Estimates, from a fitted model

For each compound: ML-estimated highest Raman-active frequency [meV]; ML-estimated coefficient of thermal conductivity [W/(cm K)]; ML-estimated Debye θ [K]; ML-estimated formation energy [eV per atom]
FePdO2, 85.0 0.78 428 -1.14
TiFeS3, 47.8 0.0235 341 -1.11
K7S8P2ClO32, 163 0.0122 326 -1.94
Ca2MgMoO6, 99.6 0.0331 565 -2.89
Y1.8In0.2O3, 78.6 0.054 481 -3.72
CaEuTi2O6, 93.0 0.0243 562 -3.46
Cs2KMnIn6N6, 72.4 0.0276 260 -0.22
P2_1/c K2V2CuP2O12, 153 0.0204 377 -2.34
Hf13S24, 40.9 0.078 231 -1.78
P21/c NbNCl8O, 147 0.0090 163 -0.80
CsKPdN2, 121 0.0197 190 -0.24
NaN3O3F4, 191 0.0131 231 -0.82
Gd3SnC, 39.9 0.063 278 -0.74
Ca3.45Ce0.55Bi3, 25.4 0.0108 192 -1.01
PCl3O9, 157 0.0207 227 -0.39
In3As2N, 53.8 0.104 268 -0.14